Surrogate-model predictions

- ferroelectric orthorhombic HfO2, Ni_i-O_i complex: ML-HSE06 (remark: shallow levels aren't counted) -2/-4 transition level relative to the CBM (downward) 0.53 eV